* rhombohedral SrLiLaTe9As8 (No. 148): ML-r²SCAN+rVV10 mean linear thermal expansion at 300 K 18.3 ppm/K
* rhombohedral intermetallic V4Mo (No. 166): ML-r²SCAN, quasi-harmonic to first order mean linear thermal expansion at 300 K by r2SCAN 7.2 10⁻⁶/K
* trigonal Zr2TiO6 (zirconium titanium oxide) (No. 162): ML-r²SCAN, quasi-harmonic to first order mean linear thermal expansion at 300 K by r2SCAN 8.6 10⁻⁶/K
* trigonal intermetallic Li3Cu2Ti4 (No. 164): ML-r²SCAN, quasi-harmonic to first order mean linear thermal expansion at 300 K by r2SCAN 16.6 10⁻⁶/K
* tetragonal Sc2MnPdC (scandium manganese palladium carbide) (No. 123): ML-r²SCAN, quasi-harmonic to first order mean linear thermal expansion at 300 K by r2SCAN 8.9 10⁻⁶/K
* hexagonal K3TmLuV3O11 (No. 185): ML-r²SCAN+U mean linear thermal expansion at 300 K 9.1 ppm/K
* Ga7InSb8 (F-43m): ML-DFT-r2SCAN mean linear thermal expansion at 300 K 6.9 ppm/K
* tetragonal ZnHfSb2 (zinc hafnium antimonide) (No. 122): ML-DFT-r2SCAN mean linear thermal expansion at 300 K 6.0 ppm/K